At the ML-r2SCAN+rVV10 level, trigonal AgSb₃Se₅S₂ [P3̄m1] shows a R at the reflectance dip of 40 %.
At the ML-r2SCAN level, Ba2RhIr3Ge4 [P-4m2] shows a R at the reflectance dip of 41 %.
At the ML-r2SCAN level, La3Sm3Mg2CO [Cm] shows a R at the reflectance dip of 49 %.
At the ML-r2SCAN level, tetragonal Ba₂MnCu₃Sb₄ [P4̄m2] shows a R at the reflectance dip of 37 %.
At the ML-r2SCAN level, rhombohedral Ga₂CuNi₃Hg₂Pt₂ [R3̄m] shows a R at the reflectance dip of 47 %.
At the ML-r2SCAN level, tetragonal Hf₂Ru₅AgSi₂ [P4/mbm] shows a R at the reflectance dip of 47 %.
According to ML-r2SCAN, tetragonal ZrTi₅GaCoIr₂ [I4̄m2] has a R at the reflectance dip of 50 %.
At the ML-r2SCAN level, SrDy3Se4 [Pmmm] shows a R at the reflectance dip of 4 %.